These calculated values have been blurred a little, so none is exact.

Note on diffusion of the Ni(Rh)-V(Rh) complex in fcc metallic rhodium: activation energy of diffusion with approximate r²SCAN is about 3.2 eV.
The approximate r²SCAN functional places the activation energy of diffusion for diffusion of the Ru(Mo)-V(Mo) complex in bcc molybdenum at 4.64 eV.
Going by approximate r²SCAN, the activation energy of diffusion for diffusion of the Mn(Cu)-V(Cu) complex in fcc copper should be 2.37 eV.
In this work, the activation energy of diffusion for diffusion of the Ta(Ir)-V(Ir) complex in fcc iridium at the approximate r²SCAN level is 4.8 eV.
We report the approximate r²SCAN activation energy of diffusion for diffusion of the Mn(W)-V(W) complex in bcc tungsten as 6.21 eV.
For diffusion of the Nb(Au)-V(Au) complex in fcc gold, the activation energy of diffusion expected from approximate r²SCAN is about 1.44 eV.
Approximate r²SCAN predicts the activation energy of diffusion for diffusion of the Ta(Cu)-V(Cu) complex in fcc copper to be about 2.15 eV.
Entry for Ge migration by the vacancy mechanism in Ti (P63/mmc, hcp, on Ti's site, paired with a vacancy of Ti): approximate r²SCAN activation energy of diffusion = about 3.3 eV.
Within approximate r²SCAN, the activation energy of diffusion for diffusion of the Mo(Pt)-V(Pt) complex in fcc platinum comes to 2.97 eV.
At the approximate r²SCAN level, the activation energy of diffusion for diffusion of the Sn(W)-V(W) complex in bcc tungsten is 5.54 eV.
If approximate r²SCAN is used for diffusion of the In(Nb)-V(Nb) complex in bcc niobium metal, the resulting activation energy of diffusion is 3.11 eV.
For Cr migration by the vacancy mechanism in Ag (Fm-3m, fcc, on Ag's site, paired with a vacancy of Ag), we find the approximate r²SCAN activation energy of diffusion to be about 1.7 eV.
Our approximate r²SCAN estimate of the activation energy of diffusion for diffusion of the Ta(Al)-V(Al) complex in fcc aluminum is 2.9 eV.
As for diffusion of the Ru(Ag)-V(Ag) complex in fcc elemental silver, the activation energy of diffusion with approximate r²SCAN comes out at about 1.91 eV.
The short answer is that the approximate r²SCAN activation energy of diffusion for diffusion of the In(Al)-V(Al) complex in fcc aluminum is about 1.35 eV.
With exchange and correlation described by approximate r²SCAN, the activation energy of diffusion for diffusion of the Au(Ti)-V(Ti) complex in hcp titanium is 3.0 eV.
Approximate r²SCAN activation energy of diffusion for Pd migration by the vacancy mechanism in Ag (Fm-3m, fcc, on Ag's site, paired with a vacancy of Ag): about 1.9 eV.
